* amorphous Si27S73: ML-r²SCAN+D3 (remark: a learned potential made the glass) formation energy -0.53 eV/atom
* amorphous Si75La14Sr11 oxide: ML-DFT (r2SCAN) (remark: a learned potential made the glass) formation energy -3.08 eV/atom
* non-crystalline Si-Y-O (cation ratio Si:Y = 72:28): ML-DFT (r2SCAN) (remark: a learned potential made the glass) formation energy -3.15 eV/atom
* amorphous Se69La26Sr5 oxide: ML-DFT (r2SCAN) (remark: a learned potential made the glass) formation energy -2.08 eV/atom
* non-crystalline Ta-Al-Y-O (cation ratio Ta:Al:Y = 55:37:8): ML-DFT (r2SCAN) (remark: a learned potential made the glass) formation energy -3.06 eV/atom
* amorphous Sc52La37Si11 oxide: ML-DFT (r2SCAN) (remark: a learned potential made the glass) formation energy -3.47 eV/atom
* non-crystalline gallium-germanium-tellurium-sulfur (11 at.% Ga, 5 at.% Ge, 19 at.% Te and 65 at.% S): ML-r²SCAN+D3 (remark: a learned potential made the glass) formation energy -0.16 eV/atom
* non-crystalline Si26.8Y7.9Ta3O40.4N21.8: ML-DFT (r2SCAN) (remark: a learned potential made the glass) formation energy -2.37 eV/atom